Q: What does ML-HSE06 + SOC give for the junction between InAlAs (In content 43.75%) and In0.4375Al0.4375Ga0.125As0.8125Sb0.1875 (substrate: InP(110)) (remark: this method failed a lab check)?
A: The electron barrier from the first layer into the second is -0.06 eV.

Q: What does ML-HSE06 + SOC give for the junction between MgSeTe (Te content 37.5%) and Cd0.5625Mg0.4375S0.6875Te0.3125 (substrate: InP(001)) (remark: this method failed a lab check)?
A: The electron barrier from the first layer into the second is -0.78 eV.

Task: estimate the ML-HSE06 + SOC result for the junction between In0.0625Al0.75Ga0.1875As and InGaAs (In content 50%) (substrate: In0.1875Al0.8125As(001)) (remark: this method failed a lab check).
Answer: electron barrier from the first layer into the second -0.68 eV

Task: estimate the ML-HSE06 + SOC result for In0.125Al0.4375Ga0.4375P/Al0.4375Ga0.5625As0.4375Sb0.5625 on InP(001) (remark: this method failed a lab check).
Answer: electron barrier from the first layer into the second 0.52 eV

Task: estimate the ML-HSE06 + SOC result for the junction between InAsP (P content 25%) and InAlP (In content 75%) (substrate: In0.3125Al0.6875As(001)) (remark: this method failed a lab check).
Answer: electron barrier from the first layer into the second 0.71 eV

Q: What does ML-HSE06 + SOC give for the junction between In0.625Al0.1875Ga0.1875As and ZnSeTe (Te content 62.5%) (substrate: In0.125Ga0.875As(110)) (remark: this method failed a lab check)?
A: The electron barrier from the first layer into the second is 0.69 eV.

Task: estimate the ML-HSE06 + SOC result for the junction between In0.625Al0.25Ga0.125As and Hg0.6875Mg0.3125S0.375Se0.625 (substrate: InAs0.9375P0.0625(110)) (remark: this method failed a lab check).
Answer: electron barrier from the first layer into the second -0.35 eV

Task: estimate the ML-HSE06 + SOC result for the junction between In0.8125Al0.1875As0.6875P0.3125 and CdSe (substrate: InP(110)) (remark: this method failed a lab check).
Answer: electron barrier from the first layer into the second -0.28 eV

Q: What does ML-HSE06 + SOC give for Zn0.1875Cd0.8125Se/GaAs0.4375P0.5625 on GaAs(001) (remark: this method failed a lab check)?
A: The electron barrier from the first layer into the second is 0.79 eV.

Task: estimate the ML-HSE06 + SOC result for the junction between InAlAs (In content 50%) and AlSb (substrate: GaAs(001)) (remark: this method failed a lab check).
Answer: electron barrier from the first layer into the second -0.10 eV

Q: What does ML-HSE06 + SOC give for GaP/In0.3125Al0.6875As0.5625Sb0.4375 on Al0.625Ga0.375As(001) (remark: this method failed a lab check)?
A: The electron barrier from the first layer into the second is 0.09 eV.

Q: What does ML-HSE06 + SOC give for the junction between InAlSb (In content 81.25%) and InSb (substrate: InAs(110)) (remark: this method failed a lab check)?
A: The electron barrier from the first layer into the second is -0.18 eV.

Task: estimate the ML-HSE06 + SOC result for Hg0.3125Zn0.6875S0.625Se0.375/In0.125Al0.875As0.4375P0.5625 on Ge(110) (remark: this method failed a lab check).
Answer: electron barrier from the first layer into the second 0.66 eV

Task: estimate the ML-HSE06 + SOC result for the junction between InGaSb (In content 93.75%) and InAlSb (In content 81.25%) (substrate: InSb(001)) (remark: this method failed a lab check).
Answer: electron barrier from the first layer into the second 0.23 eV

Task: estimate the ML-HSE06 + SOC result for the junction between AlAsSb (Sb content 75%) and InAs (substrate: InP(001)) (remark: this method failed a lab check).
Answer: electron barrier from the first layer into the second -1.07 eV

Q: What does ML-HSE06 + SOC give for the junction between InAlP (In content 81.25%) and GaAsSb (Sb content 50%) (substrate: CdTe(110)) (remark: this method failed a lab check)?
A: The electron barrier from the first layer into the second is -0.13 eV.

Q: What does ML-HSE06 + SOC give for the junction between MgS and In0.25Ga0.75As0.875Sb0.125 (substrate: Si(001)) (remark: this method failed a lab check)?
A: The electron barrier from the first layer into the second is -0.65 eV.

Task: estimate the ML-HSE06 + SOC result for the junction between AlGaAs (Al content 18.75%) and AlGaAs (Al content 81.25%) (substrate: GaAs0.1875P0.8125(001)) (remark: this method failed a lab check).
Answer: electron barrier from the first layer into the second -0.33 eV

Task: estimate the ML-HSE06 + SOC result for the junction between HgCdTe (Hg content 31.25%) and InAsP (P content 25%) (substrate: Al0.125Ga0.875As(001)) (remark: this method failed a lab check).
Answer: electron barrier from the first layer into the second -0.09 eV

Task: estimate the ML-HSE06 + SOC result for Ge0.96875Sn0.03125/In0.0625Ga0.9375P0.75Sb0.25 on GaAs(001) (remark: this method failed a lab check).
Answer: electron barrier from the first layer into the second 0.31 eV

Q: What does ML-HSE06 + SOC give for the junction between InGaAs (In content 6.25%) and Sn (substrate: GaAs(110)) (remark: this method failed a lab check)?
A: The electron barrier from the first layer into the second is -0.12 eV.

Task: estimate the ML-HSE06 + SOC result for the junction between Si and SiGe (Ge content 28.125%) (substrate: Si0.78125Ge0.21875(001)) (remark: this method failed a lab check).
Answer: electron barrier from the first layer into the second 0.21 eV

Task: estimate the ML-HSE06 + SOC result for the junction between In0.25Al0.125Ga0.625As and In0.0625Al0.5625Ga0.375As0.3125P0.6875 (substrate: GaAs(001)) (remark: this method failed a lab check).
Answer: electron barrier from the first layer into the second 0.15 eV

Q: What does ML-HSE06 + SOC give for the junction between GaAs and In0.3125Al0.25Ga0.4375As (substrate: GaAs(001)) (remark: this method failed a lab check)?
A: The electron barrier from the first layer into the second is -0.02 eV.